Machine-learning estimates, not calculations

When a CuAu (101) coating on TaN (001) (rock salt structure) is calculated with ML-estimated r2SCAN+rVV10 (remark: this method has passed no lab check, and failed one on pairs that react), the work of separation is 2.2 J/m².
We ran ML-estimated r2SCAN+rVV10 on P63/mmc Lu(10-11) on Fm-3m Li3Sb(111) (remark: this method failed a lab check: work of separation) and found that its work of separation is 1.3 J/m².
We ran ML-estimated r2SCAN+rVV10 on the tetragonal CuAu (110)/tetragonal TiH$_2$ (101) interface and found that its work of separation is 2.2 J/m².
We ran ML-estimated r2SCAN+rVV10 on the zinc-blende ZnTe (111)A/chalcopyrite-type CuPN$_2$ (100) interface and found that its work of separation is 1.4 J/m².
When the cubic La (111)/hexagonal Tc (10$\bar{1}$1) interface is calculated with ML-estimated r2SCAN+rVV10, the work of separation is 3.5 J/m².
When C2/m NbSb2(10-1) on Pm-3m CuAu3(111) is calculated with ML-estimated r2SCAN+rVV10, the work of separation is 1.5 J/m².
We ran ML-estimated r2SCAN+rVV10 on Cmcm TlI(111) on Pnnm FeAs2(010) and found that its work of separation is 0.5 J/m².
We ran ML-estimated r2SCAN+rVV10 on Imm2 Cu2SnTe3(010) on P63/mmc Ru(10-10) and found that its work of separation is 2.5 J/m².
When the hexagonal NiSb (10$\bar{1}$0)/tetragonal Zr$_3$Te (101) interface is calculated with ML-estimated r2SCAN+rVV10, the work of separation is 2.4 J/m².
We ran ML-estimated r2SCAN+rVV10 on the tetragonal TaP (001)/hexagonal WS$_2$ (0001) interface (remark: this method failed a lab check: work of separation) and found that its work of separation is 1.9 J/m².
When Pm-3m Ni3Si(111) on Fddd TiGe2(001) is calculated with ML-estimated r2SCAN+rVV10, the work of separation is 4 J/m².
We ran ML-estimated r2SCAN+rVV10 on the tetragonal NbPd$_3$ (112)/tetragonal BaCu$_2$O$_2$ (100) interface (remark: this method failed a lab check: work of separation) and found that its work of separation is 2.3 J/m².
We ran ML-estimated r2SCAN+rVV10 on Pnma YF3(010) on Pbca HfO2(010) and found that its work of separation is 1.4 J/m².
We ran ML-estimated r2SCAN+rVV10 on the B20 PdGa (110)/bcc Nb (110) interface and found that its work of separation is 3.5 J/m².
When R-3m Bi2Se3(0001) on Fm-3m PbF2(111) is calculated with ML-estimated r2SCAN+rVV10, the work of separation is 0.3 J/m².
We ran ML-estimated r2SCAN+rVV10 on P-6m2 ZrTe(11-20) on Pm-3m LaSn3(100) and found that its work of separation is 1.2 J/m².
We ran ML-estimated r2SCAN+rVV10 on P63/mmc VP(10-10) on Pmc21 AlGaN2(010) [wurtzite (10-10)] (remark: this method failed a lab check: work of separation) and found that its work of separation is 1.3 J/m².
We ran ML-estimated r2SCAN+rVV10 on the hexagonal MoC (10$\bar{1}$0)/cubic Li$_2$S (111) interface (remark: this method failed a lab check: work of separation) and found that its work of separation is 0.7 J/m².
When a Pb (001) coating on LaAlO$_3$ (11$\bar{2}$0) (rhombohedral perovskite type) is calculated with ML-estimated r2SCAN+rVV10 (remark: this method failed a lab check: a work of adhesion's change between two substrates), the work of separation is 0.5 J/m².
We ran ML-estimated r2SCAN+rVV10 on the cubic HoTl (110)/cubic Laves phase PrPt$_2$ (110) interface and found that its work of separation is 2.9 J/m².
We ran ML-estimated r2SCAN+rVV10 on the orthorhombic PtGe (001)/tetragonal TaTe$_4$ (110) interface and found that its work of separation is 1 J/m².
When the L12 Ni$_3$Si (111)/rhombohedral BiI$_3$ (01$\bar{1}$2) interface is calculated with ML-estimated r2SCAN+rVV10 (remark: this method failed a lab check: work of separation), the work of separation is 1.2 J/m².
We ran ML-estimated r2SCAN+rVV10 on the wurtzite-derived Mg$_2$PN$_3$ (100)/rhombohedral Al$_2$O$_3$ (0001) interface and found that its work of separation is 1.9 J/m².
When the cubic FeNi$_3$ (111)/hexagonal NbB$_2$ (10$\bar{1}$1) interface is calculated with ML-estimated r2SCAN+rVV10, the work of separation is 4.2 J/m².